Machine-learning estimates:

Within ML-r²SCAN+rVV10, amorphous aluminum hafnium gallium oxynitride (Hf/(Al+Hf+Ga) = 0.3, Ga/(Al+Hf+Ga) = 0.08, N/(N+O) = 0.16) (remark: a learned potential made the glass) is found to have a Young's modulus (Y) of 159 GPa.
Co0.59Nb0.26Hf0.04P0.11 amorphous alloy was studied in ML-DFT-r2SCAN (remark: a learned potential made the glass; the modulus is about 15% above a fully relaxed glass's), where its Young's modulus (Y) equals 165 GPa.
Within ML-r²SCAN+rVV10, amorphous silicon strontium oxynitride (Sr/(Si+Sr) = 0.32, N/(N+O) = 0.16) (remark: a learned potential made the glass) is found to have a Young's modulus (Y) of 76 GPa.
a-Ge0.57Te0.3Se0.13 was studied in ML-r²SCAN+rVV10 (remark: a learned potential made the glass), where its Young's modulus (Y) equals 36.0 GPa.
a-Si0.11Te0.53Se0.36 was studied in ML-r²SCAN+rVV10 (remark: a learned potential made the glass), where its Young's modulus (Y) equals 16.0 GPa.
a-Si0.16Sb0.27P0.23Te0.34 was studied in ML-r²SCAN+rVV10 (remark: a learned potential made the glass), where its Young's modulus (Y) equals 26.0 GPa.
a-Si0.63C0.27N0.02O0.08 (density 2.048 g/cm³) was studied in ML-r²SCAN+rVV10 (remark: a learned potential made the glass), where its Young's modulus (Y) equals 98 GPa.
Within ML-r²SCAN+rVV10, amorphous Ta62N28La10 oxide (remark: a learned potential made the glass) is found to have a Young's modulus (Y) of 79 GPa.